At the ML-DFT (r2SCAN) level, a neutral vacancy on the Pt sublattice (V<sub>Pt</sub>) in cubic ScPtGa (space group P2<sub>1</sub>3, cubic) (Pt-rich) shows a formation energy of 3.07 eV.
According to ML-r²SCAN+rVV10, a neutral S vacancy in K2NpSnS4 (space group P2/m) (S-rich) has a formation energy of 2.97 eV.
At the ML-r²SCAN+rVV10 level, a neutral vacancy on the Te sublattice (V<sub>Te</sub>) in orthorhombic TlZn<sub>2</sub>Bi<sub>3</sub>Te<sub>6</sub>Se<sub>2</sub> (space group C222, orthorhombic) (Te-rich) shows a formation energy of 1.19 eV.
According to ML-DFT (r2SCAN), a neutral vacancy on the Al sublattice (V<sub>Al</sub>) in cubic Al<sub>4</sub>Co<sub>2</sub>C (space group Fd-3m, cubic) (Al-rich) has a formation energy of 2.34 eV.
According to ML-DFT (r2SCAN), a neutral Se vacancy in Sc6PbSe5 (space group C2/m) (Se-rich) has a formation energy of 4.14 eV.
At the ML-hybrid DFT (HSE06) level, a neutral vacancy on the O sublattice (V<sub>O</sub>) in trigonal InGePO<sub>6</sub> (space group P312, trigonal) (O-rich) shows a formation energy of 4.69 eV.
At the ML-DFT (r2SCAN) level, a neutral vacancy on the N sublattice (V<sub>N</sub>) in rhombohedral Y<sub>3</sub>Ti<sub>5</sub>N<sub>8</sub> (space group R-3m, rhombohedral) (N-rich) shows a formation energy of 3.25 eV.
According to ML-DFT (r2SCAN), a neutral vacancy on the Sn sublattice (v<sub>Sn</sub>) in cubic VSn<sub>3</sub> (space group Pm-3m, cubic) (Sn-rich) has a formation energy of 0.43 eV.
At the ML-r²SCAN+rVV10 level, a neutral vacancy on the Ba sublattice (V<sub>Ba</sub>) in monoclinic BaGa<sub>3</sub>Ag<sub>5</sub>S<sub>8</sub> (space group P2<sub>1</sub>/c, monoclinic) (Ba-rich) shows a formation energy of 6.79 eV.
According to ML-DFT (r2SCAN), a neutral Ba vacancy in Ba3SrO4 (space group R-3m) (Ba-rich) has a formation energy of 7.03 eV.
According to ML-DFT (r2SCAN), a neutral Cu vacancy in Sc2Cu5 (space group C2/m) (Cu-rich) has a formation energy of 0.92 eV.
According to ML-r²SCAN+rVV10, a neutral vacancy on the Se sublattice (V<sub>Se</sub>) in monoclinic BiGaAl<sub>2</sub>Se<sub>6</sub> (space group C2/c, monoclinic) (Se-rich) has a formation energy of 1.99 eV.
At the ML-DFT (r2SCAN) level, a neutral vacancy on the Ag sublattice (V<sub>Ag</sub>) in hexagonal YAgGe (space group P6<sub>3</sub>mc, hexagonal) (Ag-rich) shows a formation energy of 0.71 eV.
According to ML-r²SCAN+rVV10, a neutral vacancy on the Re sublattice (V<sub>Re</sub>) in triclinic ReFeNi<sub>2</sub> (space group P-1, triclinic) (Re-rich) has a formation energy of 2.01 eV.
According to ML-DFT (r2SCAN), a neutral vacancy on the Mo sublattice (V<sub>Mo</sub>) in monoclinic MoCo<sub>3</sub>Pt<sub>2</sub> (space group P2/c, monoclinic) (Mo-rich) has a formation energy of 1.76 eV.
According to ML-r²SCAN+rVV10, a neutral vacancy on the F sublattice (V<sub>F</sub>) in cubic cesium hexafluorozirconate (space group Fm-3m, cubic) (F-rich) has a formation energy of 6.52 eV.